A fitted model's guesses for possibly hypothetical materials (not first-principles results).

| Compound | Space group | System | Theory | Remark | Result |
|---|---|---|---|---|---|
| monoclinic Hf(AsO4)F | P2 | - | ML-DFT (r2SCAN) | - | electronic contribution to the dielectric constant 3.23 |
| (0 0 1)-oriented monoclinic Na3Gd(BO3)2 surface | P21/c | - | ML-DFT (r2SCAN) | - | surface formation energy 0.71 J/m2 |
| hexagonal K5AuP2 | P63/mmc | Ba atom occupying an Au lattice site (Ba_{Au}) | ML-hybrid DFT (HSE06) | further charges may be stable | charge-state transition level (0/+) referenced to the VBM 1.11 eV |
| triclinic Sr4ZrBe3Sn3P4N6 | P-1 | at 300 K | ML-DFT (r2SCAN) | - | isotopically pure lattice thermal conductivity 3.9 W/m-K |
| Fe8Si | I4/mmm | (001) surface | ML-DFT (r2SCAN) | - | work function 4.12 eV |
| rhombohedral Rh2IrIn | R-3c | - | ML-DFT (r2SCAN) | - | ΔHf -0.12 eV per atom |
| monoclinic Sm2Th7Ti3Mo2O25 | Cc | - | ML-hybrid DFT (HSE06) | 4f levels left out | predicted Eg 1.69 eV |
| ZnGa2O4(110)/cubic La2O3(110) interface | - | - | ML-r2SCAN+rVV10 with HSE06 band edges | - | valence band offset (ZnGa2O4 relative to La2O3) -1.10 eV |